Approximate values from a learned model for materials that may not exist (not first-principles results).

[ML-r2SCAN] TiSnPbO6 [Cm], neutral O vacancy defect (VO), O-rich: formation energy = 1.74 eV